Properties predicted by machine learning:

## monolayer SnO on ZrSiSe
ML-r2SCAN+rVV10 results
work of adhesion W_adh for rigid separation: 0.34 J m-2

## Os(0001) contact to single-layer WSi₂N₄
ML-r2SCAN+rVV10 results
work of adhesion W_adh for rigid separation: 0.45 J m-2

## monolayer PdS2 on CuZn(110)
ML-r2SCAN+rVV10 results
work of adhesion W_adh for rigid separation: 1.00 J m-2

## Bi(0001) contact to single-layer antimonene
ML-r2SCAN+rVV10 results
work of adhesion W_adh for rigid separation: 0.31 J m-2